Surrogate-model predictions

Q: What does ML-estimated r2SCAN+rVV10 give for Fm-3m SrF2 (110) covered by Fm-3m Ag (100) (remark: this method failed a lab check: work of separation)?
A: The work of separation is 0.47 J/m².

Q: What does ML-estimated r2SCAN+rVV10 give for Fm-3m BaO (100) covered by P42/mnm CrO2 (100) (remark: this method failed a lab check: work of separation)?
A: The work of separation is 1 J/m².

Task: estimate the ML-estimated r2SCAN+rVV10 result for R-3m Bi (0001) covered by P63/mcm Zr5Ge3 (0001).
Answer: work of separation 1.98 J/m²

Q: What does ML-estimated r2SCAN+rVV10 give for Pa-3 RuSe2 (100) covered by P213 FeSi (100)?
A: The work of separation is 2.71 J/m².